Estimated by a model fitted to DFT

## ferroelectric orthorhombic HfO2, I_O-Li_i
ML-predicted DFT-HSE06 results
remark: shallow levels aren't counted
charge-state transition level (2-/3-) referenced to the VBM: 6.07 eV

## wurtzite AlN, La_Al-Te_N
ML-estimated DFT-HSE06 results
remark: shallow levels aren't counted
charge-state transition level (3+/2+) referenced to the VBM: 0.65 eV

## MgO (Fm-3m), Cl on O's site next to N on O's site
ML-DFT-HSE06 results
remark: shallow levels aren't counted
charge-state transition level (+/0) referenced to the VBM: 2.13 eV

## monoclinic ZrO2 (P21/c), N on O's site next to O on Zr's site
surrogate DFT-HSE06 results
remark: shallow levels aren't counted
charge-state transition level (4-/5-) referenced to the VBM: 4.64 eV

## α-quartz SiO2 (P3221), P on Si's site next to interstitial Si
surrogate DFT-HSE06 results
remark: shallow levels aren't counted
charge-state transition level (-/2-) referenced to the VBM: 7.64 eV

## HfO4Zr (Pc), B_Hf-Sr_Zr, compositionally ordered alloy
ML-DFT-HSE06 results
remark: shallow levels aren't counted
charge-state transition level (-/3-) referenced to the VBM: 1.89 eV

## Si2N2O (Cmc21), P on O's site next to Sn on Si's site
surrogate DFT-HSE06 results
remark: shallow levels aren't counted
charge-state transition level (2+/+) referenced to the VBM: 0.75 eV

## GaInO4Zn (P2/m), Ge_In-Zn_O, compositionally ordered alloy
surrogate DFT-HSE06 results
remark: shallow levels aren't counted
charge-state transition level (0/-) referenced to the VBM: 2.39 eV

## 4H-CSi, Ag_C-Ge_Si
ML-predicted DFT-HSE06 results
remark: shallow levels aren't counted
charge-state transition level (+/0) referenced to the VBM: 0.94 eV

## hexagonal La2O3 (P-3m1), Ta_La-H_i
ML-predicted DFT-HSE06 results
remark: shallow levels aren't counted
charge-state transition level (0/-) referenced to the VBM: 4.71 eV

## β-Ga2O3, V_O-N_i
ML-estimated DFT-HSE06 results
remark: shallow levels aren't counted
charge-state transition level (3+/+) referenced to the VBM: 1.16 eV